Learned estimates of DFT results (not simulated directly):

Within ML-r²SCAN+rVV10, I4/mmm Sr2ZnN2(001) on Fm-3m K2Pt(111) (remark: this method failed a lab check) is found to have a work of separation of 0.53 J/m².
the cubic TiC(100)/rhombohedral RbLuS<sub>2</sub>(0001) interface was studied in ML-r²SCAN+rVV10 with HSE06 band edges (remark: this method failed a lab check), where its electron barrier equals 3.03 eV.
Within ML-DFT (r2SCAN), tetragonal Sr<sub>2</sub>Fe<sub>4</sub>ZnSb<sub>3</sub> [P-4m2] is found to have a plasma frequency of 1.57 eV.
Within ML-r²SCAN+rVV10, monoclinic SnClBr<sub>2</sub> [C2/m] is found to have a mean electron effective mass of 0.84 m_e.